Estimated by a model fitted to DFT

* L12 TmIn₃(111) covered by monoclinic Pd₅B₂(100): ML-estimated r2SCAN+rVV10 work of separation 2.83 J/m²
* tetragonal CuMnAs(100) covered by orthorhombic NiSi(011): ML-estimated r2SCAN+rVV10 work of separation 2.36 J/m²
* CaF2-type NiSi₂(110) covered by rhombohedral perovskite LaCuO₃(011̄2): ML-estimated r2SCAN+rVV10 work of separation 4.42 J/m²
* P-3m1 Sc2C(10-10) on Pnnm CaCl2(100): ML-estimated r2SCAN+rVV10 (remark: this method failed a lab check: work of separation) work of separation 0.65 J/m²